Surrogate-model predictions

With ML-r²SCAN+rVV10, we obtain for the Ce(001)/CaCO$_{3}$(10$\bar{1}$4) interface (remark: this method failed a lab check: a work of adhesion's change between two substrates) a reversible work per unit area to separate the interface into two free surfaces of 0.81 J m-2.
Calculations on R-3c Ni3C(01-12) on R-3m NaInS2(10-14) with ML-r²SCAN+rVV10 (remark: this method failed a lab check: work of separation) yield a work per unit area to separate the interface into two free surfaces of 1.68 J m-2.
Calculations on ZrO$_{2}$(110) (Fm$\bar{3}$m) covered by CrSi$_{2}$(10$\bar{1}$0) (P6$_{2}$22) with ML-r²SCAN+rVV10 yield a work per unit area to separate the interface into two free surfaces of 1.99 J m-2.
With ML-r²SCAN+rVV10, we obtain for Si(110) (Fd$\bar{3}$m) covered by CuRhO$_{2}$(10$\bar{1}$4) (R$\bar{3}$m) a work per unit area to separate the interface into two free surfaces of 3.34 J m-2.
Calculations on BaNb$_{4}$O$_{6}$(100) (P4/mmm) covered by NbO(100) (Pm$\bar{3}$m) with ML-r²SCAN+rVV10 yield a work per unit area to separate the interface into two free surfaces of 4.86 J m-2.
With ML-r²SCAN+rVV10, we obtain for SrZrO$_{3}$(100) (Pm$\bar{3}$m) covered by Th(111) (Fm$\bar{3}$m) (remark: this method failed a lab check: work of separation) a work per unit area to separate the interface into two free surfaces of 1.39 J m-2.
Calculations on Pd(111) (Fm$\bar{3}$m) covered by TaN(10$\bar{1}$0) (P$\bar{6}$2m) with ML-r²SCAN+rVV10 yield a work per unit area to separate the interface into two free surfaces of 4.3 J m-2.
Calculations on AlF$_{3}$(10$\bar{1}$4) (R$\bar{3}$c) covered by Cu$_{3}$VSe$_{4}$(110) (P$\bar{4}$3m) with ML-r²SCAN+rVV10 yield a work per unit area to separate the interface into two free surfaces of 0.53 J m-2.
With ML-r²SCAN+rVV10, we obtain for Pmn21 Ag3PSe4(010) on I-42m Ag2BaGeS4(100) a work per unit area to separate the interface into two free surfaces of 0.46 J m-2.
With ML-r²SCAN+rVV10, we obtain for SnSe(100) (Pnma) covered by RuAl(110) (Pm$\bar{3}$m) (remark: this method failed a lab check: work of separation) a work per unit area to separate the interface into two free surfaces of 1.52 J m-2.
Calculations on MgTe$_{2}$O$_{5}$(010) (Pbcn) covered by WC(10$\bar{1}$0) (P$\bar{6}$m2) with ML-r²SCAN+rVV10 (remark: this method failed a lab check: work of separation) yield a work per unit area to separate the interface into two free surfaces of 0.83 J m-2.
With ML-r²SCAN+rVV10, we obtain for the Ag(001)/Mg-terminated MgB$_{2}$(0001) interface (remark: this method has passed no lab check, and failed one on pairs that react) a reversible work per unit area to separate the interface into two free surfaces of 2.29 J m-2.
With ML-r²SCAN+rVV10, we obtain for P6/mmm YCo5(0001) on R3m MoS2(0001) (remark: this method failed a lab check: work of separation) a work per unit area to separate the interface into two free surfaces of 1.7 J m-2.
With ML-r²SCAN+rVV10, we obtain for the Y(0001)/PdSi(111) interface (remark: this method has passed no lab check, and failed one on pairs that react) a reversible work per unit area to separate the interface into two free surfaces of 3.34 J m-2.
Calculations on MoP(0001) (P$\bar{6}$m2) covered by PrB$_{6}$(111) (Pm$\bar{3}$m) with ML-r²SCAN+rVV10 yield a work per unit area to separate the interface into two free surfaces of 3.71 J m-2.
With ML-r²SCAN+rVV10, we obtain for MoS$_{2}$(0001) (P6$_{3}$/mmc) covered by AgLaOS(001) (P4/nmm) a work per unit area to separate the interface into two free surfaces of 0.76 J m-2.
Calculations on Fm-3m La(100) on Fm-3m HoS(100) with ML-r²SCAN+rVV10 yield a work per unit area to separate the interface into two free surfaces of 1.56 J m-2.
Calculations on RbH(100) (Fm$\bar{3}$m) covered by Nb$_{4}$O$_{5}$(101) (P4$_{2}$/nmc) with ML-r²SCAN+rVV10 (remark: this method failed a lab check: work of separation) yield a work per unit area to separate the interface into two free surfaces of 1.15 J m-2.
With ML-r²SCAN+rVV10, we obtain for Pd(100) (Fm$\bar{3}$m) covered by CoAl(110) (Pm$\bar{3}$m) a work per unit area to separate the interface into two free surfaces of 4.46 J m-2.
Calculations on AlAs(110) (F$\bar{4}$3m) covered by Ti$_{3}$AlC(100) (Pm$\bar{3}$m) with ML-r²SCAN+rVV10 (remark: this method failed a lab check: work of separation) yield a work per unit area to separate the interface into two free surfaces of 1.85 J m-2.
Calculations on TiGe$_{2}$(111) (Fddd) covered by LaGa$_{2}$(10$\bar{1}$1) (P6/mmm) with ML-r²SCAN+rVV10 yield a work per unit area to separate the interface into two free surfaces of 1.85 J m-2.
Calculations on Bi(0001) (R$\bar{3}$m) covered by PrCd(110) (Pm$\bar{3}$m) with ML-r²SCAN+rVV10 yield a work per unit area to separate the interface into two free surfaces of 1.17 J m-2.
With ML-r²SCAN+rVV10, we obtain for I4/mmm TiH2(101) on P63mc ZnO(10-10) (remark: this method failed a lab check: work of separation) a work per unit area to separate the interface into two free surfaces of 2.19 J m-2.
Calculations on Fe$_{2}$O$_{3}$(01$\bar{1}$2) (R$\bar{3}$c) covered by C(0001) (P6$_{3}$/mmc) with ML-r²SCAN+rVV10 (remark: this method failed a lab check: work of separation) yield a work per unit area to separate the interface into two free surfaces of 0.27 J m-2.
Calculations on CaGeN$_{2}$(001) (I$\bar{4}$2d) covered by BaO$_{2}$(001) (I4/mmm) with ML-r²SCAN+rVV10 yield a work per unit area to separate the interface into two free surfaces of 1.03 J m-2.
Calculations on P63/mmc Ho(0001) on Fd-3m ZrW2(110) with ML-r²SCAN+rVV10 yield a work per unit area to separate the interface into two free surfaces of 3.84 J m-2.
With ML-r²SCAN+rVV10, we obtain for R-3c CaCO3(0001) on P41212 SiO2(101) a work per unit area to separate the interface into two free surfaces of 2.47 J m-2.
With ML-r²SCAN+rVV10, we obtain for Ca$_{2}$Si(001) (Pnma) covered by Co$_{2}$Si(100) (Pnma) (remark: this method failed a lab check: work of separation) a work per unit area to separate the interface into two free surfaces of 2.65 J m-2.
Calculations on P3112 V6C5(0001) on Pmmn Ag3Sn(100) with ML-r²SCAN+rVV10 yield a work per unit area to separate the interface into two free surfaces of 2.53 J m-2.
With ML-r²SCAN+rVV10, we obtain for Pnma MoGe2(101) on R3m Sb2TeSe2(0001) (remark: this method failed a lab check: work of separation) a work per unit area to separate the interface into two free surfaces of 0.84 J m-2.
Calculations on ZnTe(111)B (F$\bar{4}$3m) covered by Ge$_{2}$Sb$_{2}$Te$_{5}$(0001) (P$\bar{3}$m1) with ML-r²SCAN+rVV10 yield a work per unit area to separate the interface into two free surfaces of 0.33 J m-2.
With ML-r²SCAN+rVV10, we obtain for ZrS(001) (P4/nmm) covered by LaGa$_{2}$(0001) (P6/mmm) a work per unit area to separate the interface into two free surfaces of 1.55 J m-2.